Machine-learning estimates, not calculations

W (110) (Im$\bar{3}$m) on BaO$_{2}$ (001) (I4/mmm) | surrogate r²SCAN+rVV10 (remark: this method failed a lab check: work of separation) | work of separation: 4.4 J/m²
TmIn$_{3}$ (100) (Pm$\bar{3}$m) on Ti$_{3}$AlN (100) (Pm$\bar{3}$m) | surrogate r²SCAN+rVV10 | work of separation: 2.5 J/m²
Cd (0001) (P6$_{3}$/mmc) on Ir$_{2}$Si (001) (Pnma) | surrogate r²SCAN+rVV10 | work of separation: 2.3 J/m²
Mo-terminated MoB$_{2}$ (0001) with a Re (0001) overlayer | surrogate r²SCAN+rVV10 (remark: this method has passed no lab check, and failed one on pairs that react) | work of separation: 5.22 J/m²
Zr$_{2}$Ni (110) (I4/mcm) on YZn (111) (Pm$\bar{3}$m) | surrogate r²SCAN+rVV10 | work of separation: 3.7 J/m²
CrB$_{4}$ (101) (Pnnm) on SnO (001) (P4/nmm) | surrogate r²SCAN+rVV10 (remark: this method failed a lab check: work of separation) | work of separation: 1.58 J/m²
C-terminated Ti$_{3}$AlC (001) with a Cd (0001) overlayer | surrogate r²SCAN+rVV10 (remark: this method has passed no lab check, and failed one on pairs that react) | work of separation: 1.7 J/m²
Cmcm HfGe2(001) on Fm-3m NaI(100) | surrogate r²SCAN+rVV10 (remark: this method failed a lab check: work of separation) | work of separation: 0.37 J/m²
SiGe (110) (F$\bar{4}$3m) on Ca$_{3}$SiO (100) (Pnma) | surrogate r²SCAN+rVV10 | work of separation: 1.61 J/m²